Machine-learning estimates, not calculations

Crystal & Functional & Remark & Ideal work of separation [J m⁻²] \\
\hline
tetragonal Zr$_{3}$Ge(100)/cubic Th(100) & ML-r2SCAN+rVV10 & - & 2.6 \\
film of Cd(0001) on Ta-terminated CuAl2-structured Ta$_{2}$B(001) & ML-r2SCAN+rVV10 & this method has passed no lab check, and failed one on pairs that react & 2.6 \\
orthorhombic Cr$_{3}$C$_{2}$(001)/tetragonal SrZnF$_{4}$(001) & ML-r2SCAN+rVV10 & this method failed a lab check: work of separation & 1.4 \\
tetragonal PrSF(001)/tetragonal ZnAl$_{2}$Se$_{4}$(100) & ML-r2SCAN+rVV10 & - & 0.3 \\
cubic HfRu(110)/tetragonal CuInS$_{2}$(110) & ML-r2SCAN+rVV10 & this method failed a lab check: work of separation & 2.4 \\
rhombohedral PtCoO$_{2}$(0001)/cubic SrS(100) & ML-r2SCAN+rVV10 & this method failed a lab check: work of separation & 2.2 \\
tetragonal CoSn$_{2}$(100)/cubic GaSb(110) & ML-r2SCAN+rVV10 & this method failed a lab check: work of separation & 0.9 \\
Fddd TiGe2(010) on C2/m In2Ge2O7(010) & ML-r2SCAN+rVV10 & this method failed a lab check: work of separation & 1.5 \\
tetragonal Ti$_{5}$Si$_{4}$(001)/hexagonal Zr$_{2}$InN(0001) & ML-r2SCAN+rVV10 & - & 3.4 \\
orthorhombic Pd$_{2}$B(101)/hexagonal Mg(0001) & ML-r2SCAN+rVV10 & - & 2.7 \\
Fm-3m Co(100) on P63/mmc Sr(10-11) & ML-r2SCAN+rVV10 & - & 2.1 \\
hexagonal CoSn(0001)/cubic TmTl(111) & ML-r2SCAN+rVV10 & - & 3 \\
rhombohedral Al$_{4}$C$_{3}$(0001)/tetragonal FeGa$_{3}$(111) & ML-r2SCAN+rVV10 & - & 1.2 \\
cubic Pb(100)/SiO$_{2}$(001) (I$\bar{4}$2d) & ML-r2SCAN+rVV10 & this method failed a lab check: work of separation & 1.1 \\
P63/mmc RhTe(10-10) on I4/mmm Gd2BiO2(001) & ML-r2SCAN+rVV10 & - & 2.3 \\
hexagonal Be(0001)/cubic VFeSb(110) & ML-r2SCAN+rVV10 & this method failed a lab check: work of separation & 3 \\
cubic Cu(111)/hexagonal BeO(10$\bar{1}$0) & ML-r2SCAN+rVV10 & this method failed a lab check: work of separation & 0.8 \\
tetragonal ZnSnAs$_{2}$(110)/tetragonal Pr$_{2}$O$_{2}$Te(103) & ML-r2SCAN+rVV10 & - & 0.8 \\
hexagonal AuSn(10$\bar{1}$0)/cubic PaIr$_{3}$(100) & ML-r2SCAN+rVV10 & - & 2.9 \\
orthorhombic Ni$_{2}$Si(100)/rhombohedral NaN$_{3}$(01$\bar{1}$2) & ML-r2SCAN+rVV10 & this method failed a lab check: work of separation & 1 \\
cubic ScNi$_{2}$(110)/tetragonal MoO$_{2}$(100) & ML-r2SCAN+rVV10 & - & 2.8 \\
P-6m2 WC(11-20) on P4/mmm Ba2Nb5O9(001) & ML-r2SCAN+rVV10 & - & 2 \\
cubic Co(110)/orthorhombic Zn$_{2}$SnO$_{4}$(010) [spinel (110)] & ML-r2SCAN+rVV10 & this method failed a lab check: work of separation & 2.7 \\
cubic La(111)/rhombohedral YOF(01$\bar{1}$2) & ML-r2SCAN+rVV10 & this method failed a lab check: work of separation & 1.4 \\